Machine-learning estimates, not calculations

We ran estimated r2SCAN on Si-site Zn with an adjacent Si vacancy carrying total charge -4 in 4H-SiC and found that its rate-limiting migration barrier is 3.39 eV.
When Mn on Hf's site next to P on O's site in monoclinic HfO2 is calculated with surrogate HSE06 (remark: shallow levels aren't counted), the thermodynamic +4/+3 level above the valence band is 1.95 eV.
We ran ML-estimated DFT-HSE06 on vanadium migration by the interstitial mechanism in SiGe (space group F-43m) (ordered zinc-blende, charge +1) and found that its migration barrier is 1.26 eV.
We ran ML-HSE06 on a single Y atom replacing Ga in the first coordination shell of the Te-on-O substitution in beta-Ga2O3 (space group C2/m) and found that its binding energy (positive if they attract) (Te_O(+4) + Y_Ga(0) + h⁺ → Te_O–Y_Ga(+5)) is 0.65 eV.
When a hafnium atom occupying a zirconium site next to lanthanum on the zirconium site in HfZrO4 (space group Pc) (an ordered alloy) is calculated with ML-HSE06 (remark: shallow levels aren't counted), the ε(0/-1) referenced to the valence band edge is 0.75 eV.
When interstitial Li next to interstitial N in diamond cubic Si (space group Fd-3m) is calculated with ML-estimated HSE06, the binding energy (Fermi level at the conduction band's bottom) is 1.37 eV.
We ran estimated HSE06 on Sn occupying one Ge site in the first coordination shell of F at an interstitial site in germanium and found that its pair binding energy (Sn_Ge(0) + F_i(-1) → Sn_Ge–F_i(-1)) is -0.01 eV.
We ran ML-HSE06 on migration of interstitial H in In2O3 (space group Ia-3) (bixbyite, charge -1) and found that its energy barrier for diffusion (excluding formation) is 1.42 eV.
We ran ML-HSE06 on magnesium on the gallium site next to a missing gallium atom in wurtzite GaN and found that its binding energy (positive if they attract) (between neutral defects) is 1.15 eV.
We ran surrogate HSE06 on Ga on the B site paired with a vacancy on the B site in bulk hexagonal BN and found that its binding energy for E_F pinned at mid-gap is 1.52 eV.
When the 0 state of mobile interstitial Cd in α-quartz SiO2 is calculated with ML-predicted r2SCAN, the migration barrier is 0.23 eV.
We ran surrogate HSE06 on a complex of Cd at a site normally held by Al and Si at a site normally held by Al at nearest-neighbour separation in wurtzite AlN (space group P63mc) and found that its binding energy at E_F = the conduction band's bottom is 0.56 eV.
We ran ML-HSE06 on interstitial Li next to interstitial vanadium (V, which isn't a vacancy) in rutile SnO2 (space group P42/mnm) and found that its binding energy (positive if they attract) (between neutral defects) is 0.43 eV.
When a nearest-neighbor pair of P substituting for Si and Ca replacing a Si atom in sinoite (Si2N2O) is calculated with ML-estimated HSE06 (remark: shallow levels aren't counted), the transition level for +2/+1 relative to the VBM is 0.06 eV.
When Be on Ga's site next to a vacancy of O in InGaZnO4 (space group P2/m) (an ordered alloy) is calculated with estimated HSE06, the equilibrium binding energy at the conduction band's bottom is 0.52 eV.
When H at an interstitial site in the first coordination shell of the Be_Zr substitutional defect in monoclinic ZrO2 is calculated with surrogate HSE06, the association energy for Be_Zr(0) + H_i(+1) → Be_Zr–H_i(+1) is 0.97 eV.